crystal; space group; case; method; remark; result
Al4Y2Sr6O15; C2; Cr replacing Y (Cr_Y); ML-r2SCAN with HSE06 band edges; further charges may be stable; charge-state transition level (-/0) referenced to the VBM 4.26 eV
amorphous Si81Al19 oxynitride with 41% N; -; -; ML-r2SCAN with HSE06's shift; "a learned potential made the glass; this method failed a lab check"; predicted band gap energy by the Tauc method 5.38 eV
amorphous Mg84Si16 oxynitride with 54% N; -; -; ML-r2SCAN with HSE06's shift; "a learned potential made the glass; this method failed a lab check"; predicted band gap energy by the Tauc method 3.16 eV
MoCa3O6; R-3; -; ML-r²SCAN; -; valence-band hole effective mass 5.8 m_0
PbTiO3/SrGe0.25Ti0.75O3 interface on BiAl0.25Sc0.75O3(001); -; -; an ML model of a dielectric-dependent hybrid + spin-orbit coupling; this method failed a lab check; conduction band offset ΔE_c (positive if lower in PbTiO3) 0.18 eV
C2/c Bi2Se3O10(110) covered by Fm-3m Pb(110); -; -; ML-r2SCAN+rVV10 with HSE06 band edges; this method failed a lab check; E_c − E_F at the interface 0.99 eV
Ru4C; P63/mmc; (10-11)-oriented surface; ML-r²SCAN; -; γ_surf 2.83 J m-2
Si2N3H; Cmc21; -; ML-HSE; -; predicted band gap 6.57 eV
Ca4SiP; I41/amd; (100) surface; ML-r²SCAN; -; vacuum work function 2.61 eV
GaOs4Pd10; I4/mmm; -; ML-r²SCAN; -; intrinsic resistivity at 300 K 26.0 μΩ-cm
BiNiCoSe3; P2/m; -; ML-HSE; -; predicted band gap 0.00 eV
Er2O2CN2; P-3m1; 300 K; ML-r²SCAN; -; lattice thermal conductivity κ_pure of isotopically pure material 9.1 W/(m K)
Mg3Al4Ga2O12; I-4; -; ML-r2SCAN+rVV10, quasi-harmonic to first order; -; average linear CTE at 300 K (r2SCAN) 3.9 ppm/°C
Ta4H7InO5; Cmcm; -; ML-r2SCAN+rVV10; -; ΔE_f -1.33 eV/atom
F-43m TbNiSb(110) covered by Pm-3m YMg(110); -; -; ML-r2SCAN+rVV10 with HSE06 band edges; "this method failed a lab check; 4f levels left out"; E_c − E_F at the interface 0.15 eV
Cd3Zn2Mn15N5; P-6; -; ML-GGA-PBEsol; -; intrinsic resistivity at 300 K 113 μΩ-cm
NbCrN deposited on Si(110); -; -; ML-r²SCAN; -; interfacial energy 0.49 J m-2
PdIn3PaY; Cmcm; neutral Y vacancy (V_Y), Y-rich regime; ML-r²SCAN; -; defect formation energy 2.65 eV
In; P63/mmc; dilute Pt solute; ML-r²SCAN; -; solution enthalpy referenced to the pure solute element -0.52 eV
Zn2FrHP2O8; Cmce; Fr interstitial (Fr_i); ML-DD-RSH-CAM; further charges may be stable; charge-state transition level (-/0) referenced to the VBM 7.79 eV
Pnma LaYO3(100) on top of I41/a SrAu2O4(112), coincidence cell 2; -; -; ML-r2SCAN+rVV10; this method failed a lab check; work of separation 2.26 J m-2
amorphous Fe59Te32Mg9 oxynitride with 13% N; -; -; ML-r2SCAN with HSE06's shift; "a learned potential made the glass; this method failed a lab check"; predicted band gap energy by the Tauc method 3.33 eV
Pd28Cu15Mn5Y4; Pnma; -; ML-r²SCAN; -; modulus of rigidity (G) 52 GPa
In2CdSiAs4; I-42m; Mn replacing In (Mn_In); ML-HSE; further charges may be stable; charge-state transition level (-/0) referenced to the VBM 0.12 eV
a-SiO2/a-HfO2 interface with Sc–Na oxide interlayer (cation ratio 75:25); -; -; ML-r²SCAN; "a learned potential made the glass; this method failed a lab check; the HfO2 is largely crystalline"; threshold voltage shift -0.622 V
Ga3Sr3N5; P-1; -; ML-HSE; -; high-frequency relative permittivity 5.24
BaSe2; C2/c; F replacing Se (F_Se); ML-DD-RSH-CAM; further charges may be stable; charge-state transition level (-/0) referenced to the VBM 0.80 eV
Fm-3m ZrO2(110)/R-3m KPrS2(10-14) heterostructure; -; -; ML-r2SCAN+rVV10 with HSE06 band edges; 4f levels left out; valence band offset ΔE_v (positive if lower in KPrS2) -1.53 eV
RhGe4Sb4; P1; -; ML-HSE; -; predicted band gap 0.00 eV
Ba0.5Ca0.5Hf0.25Ti0.75O3/Na0.5K0.5TaO3 interface on GdScO3(001); -; -; an ML model of a dielectric-dependent hybrid + spin-orbit coupling; this method failed a lab check; conduction band offset ΔE_c (positive if lower in Ba0.5Ca0.5Hf0.25Ti0.75O3) 0.11 eV
IrNiMg4; P4/mmm; -; ML-r²SCAN; -; intrinsic resistivity at 300 K 9.7 μΩ-cm
GaAgRh2Mg4; R-3m; -; ML-r²SCAN; -; predicted band gap 0.00 eV